# Values estimated by a neural network for possibly hypothetical materials (not first-principles results)

formula & space group & theory & result \\
\hline
MgRh$_3$O$_6$ & #160 & ML-r²SCAN+U & bulk modulus 171 GPa \\
B$_3$Sc & #59 & ML-DFT (r2SCAN) & average linear thermal expansion coefficient at 300 K 5.7 ppm/K \\